Surrogate-model predictions

We ran estimated HSE06 hybrid DFT on a calcium-on-silicon substitution paired with interstitial sodium in alpha-quartz SiO2 (space group P3221) and found that its binding energy (positive if they attract) (Fermi level at mid-gap) is 2.64 eV.

When interstitial fluorine paired with interstitial nitrogen in rutile TiO2 (space group P42/mnm) is calculated with surrogate HSE06 hybrid DFT, the binding energy (positive if they attract) (F_i(-1) + N_i(0) → F_i–N_i(-1)) is 0.22 eV.

We ran ML-estimated HSE06 hybrid DFT on an indium vacancy paired with interstitial manganese in cubic In2O3 and found that its binding energy (positive if they attract) (v_In(-1) + Mn_i(+1) → v_In–Mn_i(0)) is 4.49 eV.

When N on O's site next to Si on La's site in rhombohedral LaAlO3 (space group R-3c) is calculated with ML-estimated HSE06 hybrid DFT, the binding energy (positive if they attract) (between neutral defects) is 3.61 eV.

We ran ML-estimated HSE06 hybrid DFT on a lutetium-on-zirconium substitution paired with a sulfur-on-oxygen substitution in HfZrO4 (space group Pc) (ordered arrangement of the alloy atoms) and found that its binding energy (positive if they attract) (Lu_Zr(-1) + S_O(0) → Lu_Zr–S_O(-1)) is 0.07 eV.

When a germanium-on-zirconium substitution paired with interstitial vanadium in monoclinic ZrO2 (space group P21/c) is calculated with ML-HSE06 hybrid DFT, the binding energy (positive if they attract) (Ge_Zr(-2) + vanadium_i(0) → Ge_Zr–vanadium_i(-2)) is 0.75 eV.

We ran estimated HSE06 hybrid DFT on a lutetium-on-hafnium substitution paired with a niobium-on-hafnium substitution in polar orthorhombic HfO2 (space group Pca21) and found that its binding energy (positive if they attract) (Lu_Hf(-1) + Nb_Hf(-4) → Lu_Hf–Nb_Hf(-5)) is -0.42 eV.

We ran ML-estimated HSE06 hybrid DFT on an arsenic-on-oxygen substitution paired with a manganese-on-titanium substitution in antiferrodistortive SrTiO3 and found that its binding energy (positive if they attract) (As_O(+5) + Mn_Ti(0) → As_O–Mn_Ti(+5)) is 0.58 eV.

We ran ML-estimated HSE06 hybrid DFT on a strontium-on-gallium substitution paired with interstitial nitrogen in zinc-blende GaSb (space group F-43m) and found that its binding energy (positive if they attract) (between neutral defects) is 0.92 eV.

We ran estimated HSE06 hybrid DFT on a niobium-on-gallium substitution paired with a strontium-on-gallium substitution in β-Ga2O3 (space group C2/m) and found that its binding energy (positive if they attract) (between neutral defects) is 3.21 eV.

We ran ML-estimated HSE06 hybrid DFT on an yttrium-on-aluminum substitution paired with interstitial chromium in alpha-Al2O3 (space group R-3c) and found that its binding energy (positive if they attract) (Y_Al(0) + Cr_i(+1) → Y_Al–Cr_i(+1)) is 0.26 eV.

When a substitutional magnesium dopant paired with interstitial beryllium in diamond cubic Si (space group Fd-3m) is calculated with surrogate HSE06 hybrid DFT, the binding energy (positive if they attract) (between neutral defects) is 2.54 eV.